# Predictions of a model fitted to DFT for possibly hypothetical materials (not calculations)

crystal; symmetry; theory; photovoltaic efficiency limit of a 0.5 μm film from direct optical transitions [%]
ZnV2O6; C2/c; ML-r2SCAN shifted to the HSE06 gap; 0.0
C18H12O14Lu2; P-1; ML-r2SCAN+rVV10 shifted to the HSE06 gap; 0.0
Rb6AlAs3; R-3; ML-r2SCAN+rVV10 shifted to the HSE06 gap; 19.6
DySbPd2O6; P6_3cm; ML-r2SCAN+U shifted to the HSE06 gap; 8.7
K4ZnU3O12; P-1; ML-r2SCAN shifted to the HSE06 gap; 0.1
BaAs2O4; P1; ML-r2SCAN+rVV10 shifted to the HSE06 gap; 0.0
SiTeSe; C2/m; ML-r2SCAN+rVV10 shifted to the HSE06 gap; 13.1
PbMnIn2I6; R3; ML-r2SCAN+U+rVV10 shifted to the HSE06 gap; 6.6
Cs2UOSe2; C2/m; ML-r2SCAN+rVV10 shifted to the HSE06 gap; 8.0
Ba4V2O9; P-3c1; ML-r2SCAN shifted to the HSE06 gap; 0.8
Rb4Sc3Sb3Se8; P-3m1; ML-r2SCAN+rVV10 shifted to the HSE06 gap; 17.9
KCu2TiCl8; P-1; ML-r2SCAN+U+rVV10 shifted to the HSE06 gap; 23.8
MnSeS; P63mc; ML-r2SCAN+rVV10 shifted to the HSE06 gap; 7.5
Rb2Fe3PCl14; C222_1; ML-r2SCAN+U shifted to the HSE06 gap; 16.5
Na4GaIrO6; I4mm; ML-r2SCAN shifted to the HSE06 gap; 23.1
C6H4GeS2; P2_1/c; ML-r2SCAN+rVV10 shifted to the HSE06 gap; 1.1
Rb2PdSe16; F-43m; ML-r2SCAN+rVV10 shifted to the HSE06 gap; 28.7
LuBiS3; P-42m; ML-r2SCAN+rVV10 shifted to the HSE06 gap; 14.0
C36F30N4; P-1; ML-r2SCAN+rVV10 shifted to the HSE06 gap; 12.3
LiZnTiF7; R3; ML-r2SCAN shifted to the HSE06 gap; 0.0
HgMn2V2O8; Amm2; ML-r2SCAN+U shifted to the HSE06 gap; 5.0
K4(H3AsO4)(HSO4)2(SO4); P1; ML-r2SCAN shifted to the HSE06 gap; 0.0
Ba2AuN; R-3m; ML-r2SCAN shifted to the HSE06 gap; 26.2
Rb4CdW2O6F6; R-3m; ML-r2SCAN+rVV10 shifted to the HSE06 gap; 0.1
K2BaMgF6; P2_1/c; ML-r2SCAN shifted to the HSE06 gap; 0.0
BiNbF10; R-3; ML-r2SCAN+rVV10 shifted to the HSE06 gap; 0.0
KScTeS; R3m; ML-r2SCAN+rVV10 shifted to the HSE06 gap; 9.7
Zn2MgF6; P4_2/mnm; ML-r2SCAN shifted to the HSE06 gap; 0.0
Cd4Be3Ge3O12S; P-43n; ML-r2SCAN shifted to the HSE06 gap; 0.0
C11H18N2Sn; P-1; ML-r2SCAN+rVV10 shifted to the HSE06 gap; 0.3
RbTcF8; P4/nmm; ML-r2SCAN shifted to the HSE06 gap; 3.5
Ra3MnNb2V2O14; P1; ML-r2SCAN+U shifted to the HSE06 gap; 1.5